Crystal & Space group & System & Functional & Remark & Result \\
\hline
Sr3Mn2Cd2Fe2As2Se6 & R-3m & - & ML-r2SCAN & - & electronic permittivity 8.7 \\
MoGe2 (molybdenum digermanide) & P6222, no. 180 & (10-10) slab & ML-RPBE & - & adsorption energy of H by RPBE -0.15 eV \\
MgAlScO4 & Pnma & (110) surface, from the bulk band edges & ML-HSE06 & - & ionization potential 7.68 eV \\
Tm2Al2AsP3 & C2, no. 5 & (001) slab & ML-r2SCAN & 4f levels left out & ionization potential 4.99 eV \\
LiAcTe2 & R-3m, no. 166 & (0001) slab & ML-r2SCAN & - & surface energy 0.23 J/m² \\
SrTiTeO5 & P21/m, no. 11 & - & ML-HSE06 & - & predicted band gap 4.21 eV \\
SnSbO3F & P-1, no. 2 & - & ML-r2SCAN & without LO-TO splitting & top optical phonon 767 cm⁻¹ \\
Ni3VS4 & P-43m & (100) surface & ML-r2SCAN & - & work function 4.92 eV \\